Surrogate-model predictions

We ran ML-HSE06 on Ru_C + V_C complex [+1] in SiC (4H) and found that its rate-limiting migration barrier is 4.92 eV.